Task: estimate the ML-r²SCAN result for Cs3RbZr2O6 (#15).
Answer: electron band mass 0.5 m0

Task: estimate the ML-r2SCAN+rVV10 result for gallium borate (#167).
Answer: electron band mass 0.5 m0

Task: estimate the ML-r2SCAN+rVV10 result for K2GeSe4 (#14).
Answer: electron band mass 1.2 m0

Task: estimate the ML-r2SCAN+rVV10 result for Cs2LiAsBr6 (#225).
Answer: electron band mass 0.4 m0

Task: estimate the ML-r²SCAN result for KCaLaZnSe4 (#193).
Answer: electron band mass 0.5 m0

Task: estimate the ML-r2SCAN+rVV10 result for Sb3O4Br (Cc).
Answer: electron band mass 1.0 m0

Q: What does ML-r2SCAN+U give for LiMnH4P4O14 (#2)?
A: The electron band mass is 13 m0.

Task: estimate the ML-r²SCAN result for CsBiO3 (R-3).
Answer: electron band mass 0.5 m0

Q: What does ML-r²SCAN give for Li5AuO4 (#12)?
A: The electron band mass is 1.1 m0.

Task: estimate the ML-r2SCAN+U result for Cu4Ni8BiSb3O24 (#2).
Answer: electron band mass 3 m0

Q: What does ML-r²SCAN give for BaPb2HgF8 (#47)?
A: The electron band mass is 0.9 m0.

Task: estimate the ML-r²SCAN result for Ga4Co6Si2O11F10 (#1).
Answer: electron band mass 0.8 m0

Task: estimate the ML-r²SCAN result for CsSn (#142).
Answer: electron band mass 0.6 m0

Task: estimate the ML-r2SCAN+rVV10 result for Si7H10F6O4 (#15).
Answer: electron band mass 2.5 m0

Q: What does ML-r2SCAN+rVV10 give for KNb2Cl11 (P-1)?
A: The electron band mass is 6 m0.

Task: estimate the ML-r²SCAN result for CuRuO(AsO4) (#2).
Answer: electron band mass 2.0 m0

Task: estimate the ML-r²SCAN result for Cr3SiSnSb3O16 (#2).
Answer: electron band mass 0.8 m0

Q: What does ML-r²SCAN give for MnNbVO5 (#26)?
A: The electron band mass is 5 m0.

Task: estimate the ML-r²SCAN result for Na8Te3P4Se9 (#2).
Answer: electron band mass 0.9 m0

Q: What does ML-r2SCAN+rVV10 give for Ba2AlCrS5 (#36)?
A: The electron band mass is 2.2 m0.

Task: estimate the ML-r²SCAN result for TiSi2N4 (#186).
Answer: electron band mass 1.1 m0

Task: estimate the ML-r²SCAN result for CaZn2O3 (#217).
Answer: electron band mass 0.3 m0

Task: estimate the ML-r2SCAN+rVV10 result for NaPuGaI7 (#156).
Answer: electron band mass 7 m0

Q: What does ML-r2SCAN+rVV10 give for BaSr2Bi2 (#164)?
A: The electron band mass is 0.5 m0.

Task: estimate the ML-r2SCAN+rVV10 result for Ca3AsBr3 (#221).
Answer: electron band mass 0.5 m0

Task: estimate the ML-r²SCAN result for AgInGe2O6 (C2/c).
Answer: electron band mass 0.3 m0

Q: What does ML-r2SCAN+rVV10 give for Ag2In2Te3Se (#5)?
A: The electron band mass is 0.08 m0.

Task: estimate the ML-r²SCAN result for NaSCN·2H2O (#15).
Answer: electron band mass 0.8 m0

Task: estimate the ML-r2SCAN+rVV10 result for Cs2PuBr4Sn2 (#58).
Answer: electron band mass 2.3 m0

Task: estimate the ML-r2SCAN+rVV10 result for NbOF3 (Imm2).
Answer: electron band mass 1.1 m0

Q: What does ML-r2SCAN+U+rVV10 give for Al6VIn2Cl24 (#130)?
A: The electron band mass is 16 m0.

Task: estimate the ML-r²SCAN result for Ca3Ge(ZrO4)2(OH)6·3H2O (P63/mmc).
Answer: electron band mass 1.1 m0